Machine-learning estimates, not calculations

rutile RuO₂(110)/tetragonal Hf₅Te₄(110) junction
functional: ML-predicted r2SCAN+rVV10
work of interfacial separation: 2.45 J/m2

tetragonal NbAs(001)/rhombohedral Th₃N₄(0001) junction
functional: ML-predicted r2SCAN+rVV10
remark: this method failed a lab check: work of separation
work of interfacial separation: 3.22 J/m2

trigonal Ag₂F(10-10)/cubic Pd₃Sn(100) junction
functional: ML-predicted r2SCAN+rVV10
work of interfacial separation: 2.12 J/m2

cubic Ir(100)/orthorhombic Cu₂SnTe₃(010) junction
functional: ML-predicted r2SCAN+rVV10
work of interfacial separation: 2.58 J/m2

hexagonal MoN(11-20)/rhombohedral YOF(0001) junction
functional: ML-predicted r2SCAN+rVV10
remark: this method failed a lab check: work of separation
work of interfacial separation: 0.72 J/m2

Im-3m Na(100) on I4/m Ti5Te4(110)
functional: ML-predicted r2SCAN+rVV10
work of interfacial separation: 0.56 J/m2

Cmcm Pd3Te2(021) on R-3m As(0001)
functional: ML-predicted r2SCAN+rVV10
work of interfacial separation: 0.84 J/m2

rhombohedral CdCN₂(01-12)/tetragonal Si₃Ge(110) [diamond structure (100)] junction
functional: ML-predicted r2SCAN+rVV10
work of interfacial separation: 1.32 J/m2

tetragonal PbClF(001)/rhombohedral BaTiO₃(11-20) junction
functional: ML-predicted r2SCAN+rVV10
work of interfacial separation: 0.47 J/m2

Fm-3m YB12(111) on Fm-3m Co2MnGa(111)
functional: ML-predicted r2SCAN+rVV10
work of interfacial separation: 5.18 J/m2

Nb(110) on Si2N2O(010) (sinoite structure)
functional: ML-predicted r2SCAN+rVV10
remark: this method failed its lab check
work of separation (WoS): 2.79 J/m2

fcc Ni(111)/CaFe2O4-type SrIn₂O₄(100) junction
functional: ML-predicted r2SCAN+rVV10
remark: this method failed a lab check: work of separation
work of interfacial separation: 2.35 J/m2